Learned estimates of DFT results for materials that may not exist (not simulated directly).

Mn6Ge5 [Ibam]
functional: ML-PBEsol
electron-phonon resistivity at 300 K: 146 μΩ·cm

Ti₆CuGa [P4̄m2, tetragonal]
functional: ML-r2SCAN
electron-phonon resistivity at 300 K: 95 μΩ·cm

Hf5Sn3O [P63/mcm]
functional: ML-r2SCAN
electron-phonon resistivity at 300 K: 67 μΩ·cm

La₂Y₂Mg₁₀SnPd₂ [Cmcm, orthorhombic]
functional: ML-r2SCAN
electron-phonon resistivity at 300 K: 56 μΩ·cm

RaAu₂As₂ [P3̄1m, trigonal]
functional: ML-PBEsol
electron-phonon resistivity at 300 K: 54 μΩ·cm

VIn [I4₁/amd, tetragonal]
functional: ML-r2SCAN
electron-phonon resistivity at 300 K: 64 μΩ·cm

Ba₅Sc₅Sn [P3̄1m, trigonal]
functional: ML-PBEsol + spin-orbit coupling
electron-phonon resistivity at 300 K: 171 μΩ·cm

Mg₃Cu₃Cr₈ [Immm, orthorhombic]
functional: ML-r2SCAN
electron-phonon resistivity at 300 K: 50 μΩ·cm

FeIr₂As [Fm3̄m, cubic]
functional: ML-r2SCAN
electron-phonon resistivity at 300 K: 48 μΩ·cm

La₃AgGa₂ [P4/mmm, tetragonal]
functional: ML-r2SCAN
electron-phonon resistivity at 300 K: 89 μΩ·cm

ScRuZnGa₃Al₁₀ [P4mm, tetragonal]
functional: ML-r2SCAN
electron-phonon resistivity at 300 K: 18.1 μΩ·cm

RbGaMoReAs₃ [P2₁/m, monoclinic]
functional: ML-r2SCAN
electron-phonon resistivity at 300 K: 104 μΩ·cm

HfGe [Cmcm, orthorhombic]
functional: ML-r2SCAN
electron-phonon resistivity at 300 K: 26.9 μΩ·cm

Zr₄ON₃ [Pm3̄m, cubic]
functional: ML-r2SCAN
electron-phonon resistivity at 300 K: 22.6 μΩ·cm

ScRuC2 [P4/nmm]
functional: ML-r2SCAN
electron-phonon resistivity at 300 K: 22.9 μΩ·cm

W₃F [P4/nmm, tetragonal]
functional: ML-r2SCAN
electron-phonon resistivity at 300 K: 20.5 μΩ·cm

ZrTiBi₂ [R3̄, rhombohedral]
functional: ML-r2SCAN
electron-phonon resistivity at 300 K: 57 μΩ·cm

Th₂MgZr [I4̄2m, tetragonal]
functional: ML-r2SCAN
electron-phonon resistivity at 300 K: 59 μΩ·cm

Fr₃In₃Co₄Cu₉Ni₃ [P3̄m1, trigonal]
functional: ML-r2SCAN
electron-phonon resistivity at 300 K: 25.9 μΩ·cm

Hf₃ZrW₈C₁₂ [Fmm2, orthorhombic]
functional: ML-PBEsol
electron-phonon resistivity at 300 K: 27.9 μΩ·cm

Co₃Al₂O [P4₁32, cubic]
functional: ML-r2SCAN
electron-phonon resistivity at 300 K: 74 μΩ·cm

YPuIn₉Co₄ [Pm3̄m, cubic]
functional: ML-r2SCAN
electron-phonon resistivity at 300 K: 48 μΩ·cm

ZrMnAu₂ [P4/nmm, tetragonal]
functional: ML-PBEsol + spin-orbit coupling
electron-phonon resistivity at 300 K: 40.0 μΩ·cm

SmCuSn [P6₃mc, hexagonal]
functional: ML-PBEsol + spin-orbit coupling
electron-phonon resistivity at 300 K: 32.3 μΩ·cm

DyK₂ [P6₃/mmc, hexagonal]
functional: ML-r2SCAN
electron-phonon resistivity at 300 K: 41.2 μΩ·cm

Li₃Rh₂Sr₄ [P3̄m1, trigonal]
functional: ML-r2SCAN
electron-phonon resistivity at 300 K: 25.9 μΩ·cm

Ag₃CrS₄ [Pmn2₁, orthorhombic]
functional: ML-PBEsol
electron-phonon resistivity at 300 K: 161 μΩ·cm

Gd₂TeOsPd [I4/mmm, tetragonal]
functional: ML-r2SCAN
electron-phonon resistivity at 300 K: 37.6 μΩ·cm

DyAl₃B₂ [P6/mmm, hexagonal]
functional: ML-r2SCAN
electron-phonon resistivity at 300 K: 18.8 μΩ·cm

PtAu2Zn [P-1]
functional: ML-r2SCAN
electron-phonon resistivity at 300 K: 6.3 μΩ·cm

InC₂ [P3̄, trigonal]
functional: ML-r2SCAN
electron-phonon resistivity at 300 K: 9.1 μΩ·cm

HfAl₄C₄ [P3̄m1, trigonal]
functional: ML-r2SCAN
electron-phonon resistivity at 300 K: 81 μΩ·cm